All results below come from a machine-learned surrogate that estimates what the named method would give; none is a calculation or measurement. Some random noise has been added.

The surrogate r2SCAN+rVV10 value of the relaxed film-substrate work of separation for the interface between Pd(001) and rutile-type IrO2(110) containing 14.0 atoms/nm² of B (remark: this method has passed no lab check, and failed one on pairs that react) is 3.2 J m⁻².
For the relaxed separation work (lower of the values for leaving the impurity on the film or on the substrate) for Ni(111) on Si3N4(0001) (α-silicon nitride type) with a sheet density of 7.7e14 Cl atoms per cm² trapped beneath the film (remark: not checked against measurements), the surrogate r2SCAN value is about 0.13 J m⁻².
Surrogate r2SCAN relaxed separation energy per unit area for an overlayer of Au(001) on anti-CdI2-type Nb2C(01-12) with S at an areal density of 12.2 nm^-2 at the buried interface (remark: not checked against measurements): 0.2 J m⁻².
Estimated relaxed interfacial work of separation for a layer of Ni(111) on a substrate of monoclinic tungsten trioxide-type WO3(010) with C at 0.52 monolayer coverage sandwiched between them (remark: this method failed a lab check: a work of adhesion's change between two substrates) (surrogate r2SCAN+rVV10): 0.7 J m⁻².
The relaxed work of adhesion that surrogate r2SCAN assigns to an overlayer of Cu(001) on HfO2(110) (polar orthorhombic hafnia type) with 9.6e14 atoms/cm² of B at the buried interface (remark: not checked against measurements) is about 1.5 J m⁻².
Entry for an overlayer of Ir(111) on B-type pentoxide-type Ta2O5(111) with an amount of N equivalent to 0.62 ML at the buried interface (remark: this method failed a lab check: a work of adhesion's change between two substrates): surrogate r2SCAN+rVV10 work of separation = 1.0 J m⁻².
